crystal, symmetry, case, method, migration barrier [eV]
ordered Sn0.5Ge0.5Se, R3m, "V_Sn migration, ion charge: 2, path: the easiest", ML-HSE06 on a learned potential's paths, 0.59
BiNSr3, Pm-3m, "V_Sr migration, ion charge: 2, path: the easiest", ML-r²SCAN on a learned potential's paths, 0.79